Within ML-r2SCAN meta-GGA, BaGa$_2$Ge$_5$Te$_5$S$_5$ (space group R$\bar{3}$) is found to have an electronic dielectric permittivity ε$_{el}$ (r2SCAN meta-GGA) of 8.9. Within ML-r2SCAN meta-GGA, BaLaAgF$_6$ (space group P3) is found to have an electronic contribution to the dielectric constant of 2.66.